Estimates, from a fitted model

# ML-estimated hardness [GPa]; ML-estimated thermal conductivity [W/(m K)]; ML-estimated formation enthalpy [eV atom⁻¹]; ML-estimated Debye temperature [K]; ML-estimated polycrystalline bulk modulus [GPa]
Ho2Rh2C3 is 6.9 13.3 -0.55 347 159
gold zirconium boride Au$_{0.88}$Zr$_{0.12}$B$_{2}$ is 13.1 21.9 -0.03 416 206
intermetallic SmBi$_{2}$ is 1.57 12.5 -0.76 158 57
copper germanide CuGe$_{2}$ is 5.0 39.3 0.02 321 91
zirconium tin boride Zr$_{3}$SnB is 7.8 15.5 -0.69 353 122
scandium bromide is 0.93 1.70 -1.99 165 15.5
Er3AlFe9C4 is 8.2 6.3 -0.32 419 159
cesium metaphosphate is 2.21 1.53 -2.58 229 23.6